# Estimates from a network trained on simulations for possibly hypothetical materials

Q: What does ML-r2SCAN+rVV10 give for amorphous Ge36Ga41Se23 (remark: a learned potential made the glass)?
A: The formation energy per atom is -0.13 eV atom⁻¹.

Task: estimate the ML-r2SCAN+rVV10 result for amorphous Zn65N27S8 oxide (remark: a learned potential made the glass).
Answer: formation energy per atom -1.59 eV atom⁻¹

Task: estimate the ML-r2SCAN+rVV10 result for a-As₀.₄₆Ge₀.₂₅Te₀.₂S₀.₀₉ (remark: a learned potential made the glass).
Answer: formation energy per atom 0.06 eV atom⁻¹

Task: estimate the ML-r2SCAN+rVV10 result for a-Te₀.₉₃Zr₀.₀₇ (remark: a learned potential made the glass).
Answer: formation energy per atom 0.01 eV atom⁻¹

Task: estimate the ML-r2SCAN+rVV10 result for a-Ge₀.₄₅Ga₀.₃₈Sb₀.₁₇ (remark: a learned potential made the glass).
Answer: formation energy per atom 0.10 eV atom⁻¹

Task: estimate the ML-r2SCAN+rVV10 result for a-As₀.₄₆Se₀.₂₉Ge₀.₂S₀.₀₅ (remark: a learned potential made the glass).
Answer: formation energy per atom -0.02 eV atom⁻¹

Q: What does ML-r2SCAN+rVV10 give for amorphous La34P34Hf32 oxide (remark: a learned potential made the glass)?
A: The formation energy per atom is -3.37 eV atom⁻¹.

Task: estimate the ML-r2SCAN+rVV10 result for a-Ge₀.₄₃S₀.₄₁Hf₀.₁₆ (remark: a learned potential made the glass).
Answer: formation energy per atom -0.49 eV atom⁻¹

Task: estimate the ML-r2SCAN result for Ni₀.₅₂Pd₀.₄₃Ir₀.₀₅ metallic glass (remark: a learned potential made the glass).
Answer: formation energy per atom 0.17 eV atom⁻¹

Q: What does ML-r2SCAN+rVV10 give for amorphous Mg58Y35B7 oxynitride with 38% N (remark: a learned potential made the glass)?
A: The formation energy per atom is -2.36 eV atom⁻¹.

Task: estimate the ML-r2SCAN+rVV10 result for a-Se₀.₆₁S₀.₂₄Ge₀.₁₅ (remark: a learned potential made the glass).
Answer: formation energy per atom -0.05 eV atom⁻¹

Task: estimate the ML-r2SCAN+rVV10 result for a-Ta₀.₈₁Ti₀.₁₅Y₀.₀₄O₂.₃₈ (remark: a learned potential made the glass).
Answer: formation energy per atom -3.09 eV atom⁻¹

Task: estimate the ML-r2SCAN+rVV10 result for a-Si-Te (10 at.% Te, balance Si) (remark: a learned potential made the glass).
Answer: formation energy per atom 0.20 eV atom⁻¹

Q: What does ML-r2SCAN+rVV10 give for a-Si₀.₄₂P₀.₃₄Zr₀.₂₄O₂.₁₇ (remark: a learned potential made the glass)?
A: The formation energy per atom is -2.92 eV atom⁻¹.

Task: estimate the ML-r2SCAN+rVV10 result for amorphous Hf38Si31Y22Mo9 oxide (remark: a learned potential made the glass).
Answer: formation energy per atom -3.38 eV atom⁻¹

Task: estimate the ML-r2SCAN+rVV10 result for amorphous Hf75Al22Zr3 oxide (remark: a learned potential made the glass).
Answer: formation energy per atom -3.63 eV atom⁻¹

Q: What does ML-r2SCAN+rVV10 give for amorphous La82Ba13Hf5 oxide (remark: a learned potential made the glass)?
A: The formation energy per atom is -3.58 eV atom⁻¹.

Q: What does ML-r2SCAN+rVV10 give for a-Hf₀.₇₇Ti₀.₁₄Ca₀.₀₉O₁.₉₁ (remark: a learned potential made the glass)?
A: The formation energy per atom is -3.66 eV atom⁻¹.

Q: What does ML-r2SCAN+rVV10 give for amorphous silicon-nitrogen-hydrogen (61 at.% Si, 10 at.% N and 29 at.% H, ρ = 2.211 g/cm³) (remark: a learned potential made the glass)?
A: The formation energy per atom is 0.01 eV atom⁻¹.

Q: What does ML-r2SCAN+rVV10 give for a-Nb₀.₆Si₀.₁₇Mo₀.₁₂H₀.₁₁ (ρ = 1.827 g/cm³) (remark: a learned potential made the glass)?
A: The formation energy per atom is -0.10 eV atom⁻¹.

Task: estimate the ML-r2SCAN+rVV10 result for amorphous Co26Se74 (remark: a learned potential made the glass).
Answer: formation energy per atom -0.22 eV atom⁻¹

Task: estimate the ML-r2SCAN+rVV10 result for a-Hf₀.₇₇Al₀.₂Y₀.₀₃O₁.₈₉ (remark: a learned potential made the glass).
Answer: formation energy per atom -3.65 eV atom⁻¹

Q: What does ML-r2SCAN+rVV10 give for a-Zn₀.₆₉P₀.₁₉W₀.₁₂O₁.₅₃ (remark: a learned potential made the glass)?
A: The formation energy per atom is -1.98 eV atom⁻¹.

Task: estimate the ML-r2SCAN+rVV10 result for amorphous Al78In22 oxide (remark: a learned potential made the glass).
Answer: formation energy per atom -2.88 eV atom⁻¹